Estimated by a model fitted to DFT

## interface between CuAu (101) and ZrN (110)
estimated r2SCAN+rVV10 results
remark: this method has passed no lab check, and failed one on pairs that react
interface separation energy: 2.8 J/m²

## orthorhombic Pd3Te2 (010)/tetragonal Zn3P2 (100)
estimated r2SCAN+rVV10 results
remark: this method failed a lab check: work of separation
work of separation per unit area: 1.5 J/m²

## interface between Co (0001) and YAlO3 (010)
estimated r2SCAN+rVV10 results
remark: this method failed a lab check: a work of adhesion's change between two substrates
interface separation energy: 2 J/m²

## cubic Ni3Ge (111)/trigonal V6C5 (0001)
estimated r2SCAN+rVV10 results
work of separation per unit area: 4.9 J/m²

## cubic MgAu (110)/cubic ScB12 (110)
estimated r2SCAN+rVV10 results
work of separation per unit area: 2.4 J/m²

## hexagonal NbAu2 (11-20)/orthorhombic LaFeO3 (100)
estimated r2SCAN+rVV10 results
remark: this method failed a lab check: work of separation
work of separation per unit area: 1.6 J/m²

## Pm-3m LaCd(111) on Pm-3m NbRh3(111)
estimated r2SCAN+rVV10 results
work of separation per unit area: 3.4 J/m²

## cubic ScPt3 (110)/cubic TiIr3 (100)
estimated r2SCAN+rVV10 results
work of separation per unit area: 5 J/m²

## cubic Al (111)/cubic NiAl (110)
estimated r2SCAN+rVV10 results
work of separation per unit area: 2.5 J/m²

## cubic Ir (111)/hexagonal Hf (10-10)
estimated r2SCAN+rVV10 results
work of separation per unit area: 5.8 J/m²

## hexagonal CuS (0001)/orthorhombic SrRuO3 (100)
estimated r2SCAN+rVV10 results
work of separation per unit area: 1.5 J/m²

## cubic TaC (100)/rhombohedral Ni3C (10-14)
estimated r2SCAN+rVV10 results
work of separation per unit area: 3.5 J/m²

## interface between Be (0001) and TaSi2 (11−21)
estimated r2SCAN+rVV10 results
remark: this method has passed no lab check, and failed one on pairs that react
interface separation energy: 2.7 J/m²

## cubic Mo3Al2C (100)/orthorhombic TiB (001)
estimated r2SCAN+rVV10 results
work of separation per unit area: 5.1 J/m²

## tetragonal In (101)/cubic KCl (100)
estimated r2SCAN+rVV10 results
remark: this method failed a lab check: work of separation
work of separation per unit area: 0.2 J/m²

## tetragonal CoSn2 (101)/tetragonal ZnGa2S4 (100)
estimated r2SCAN+rVV10 results
remark: this method failed a lab check: work of separation
work of separation per unit area: 0.7 J/m²

## cubic TmTl (110)/tetragonal LaSF (001)
estimated r2SCAN+rVV10 results
remark: this method failed a lab check: work of separation
work of separation per unit area: 1.3 J/m²

## cubic NdHg (110)/cubic V3Si (110)
estimated r2SCAN+rVV10 results
work of separation per unit area: 3 J/m²

## cubic Au (111)/cubic HoTl (110)
estimated r2SCAN+rVV10 results
work of separation per unit area: 2.5 J/m²

## P63/mmc Ti2InN(0001) on P6/mmm ZrB2(0001)
estimated r2SCAN+rVV10 results
work of separation per unit area: 8 J/m²

## W (100) [Im-3m]/rhombohedral MoS2 (0001)
estimated r2SCAN+rVV10 results
remark: this method failed a lab check: work of separation
work of separation per unit area: 2 J/m²

## cubic YB6 (111)/orthorhombic Ca2SnO4 (010)
estimated r2SCAN+rVV10 results
remark: this method failed a lab check: work of separation
work of separation per unit area: 2 J/m²

## hexagonal VP (10-10)/cubic MgCu2 (100)
estimated r2SCAN+rVV10 results
work of separation per unit area: 2.2 J/m²

## P4/mbm Nb3Si2(100) on I4/mmm Y2BiO2(101)
estimated r2SCAN+rVV10 results
work of separation per unit area: 2 J/m²

## hexagonal LaCu2 (10-11)/hexagonal MoP (10-10)
estimated r2SCAN+rVV10 results
work of separation per unit area: 2.8 J/m²

## rhombohedral B13C2 (0001)/tetragonal AuBr (001)
estimated r2SCAN+rVV10 results
remark: this method failed a lab check: work of separation
work of separation per unit area: 0.5 J/m²

## orthorhombic ZrSi2 (010)/orthorhombic GeAsSe (001)
estimated r2SCAN+rVV10 results
remark: this method failed a lab check: work of separation
work of separation per unit area: 2.1 J/m²

## orthorhombic Cu2CdSiS4 (010)/cubic RbCaF3 (100)
estimated r2SCAN+rVV10 results
work of separation per unit area: 0.4 J/m²

## hexagonal Os (10-10)/hexagonal Zn (0001)
estimated r2SCAN+rVV10 results
work of separation per unit area: 3.8 J/m²

## cubic CaF2 (111)/trigonal Nd2O3 (0001)
estimated r2SCAN+rVV10 results
work of separation per unit area: 1.4 J/m²

## hexagonal Nb4AlC3 (0001)/cubic GaSb (110)
estimated r2SCAN+rVV10 results
remark: this method failed a lab check: work of separation
work of separation per unit area: 2.5 J/m²

## hexagonal Ti (0001)/cubic Pb (111)
estimated r2SCAN+rVV10 results
work of separation per unit area: 2.5 J/m²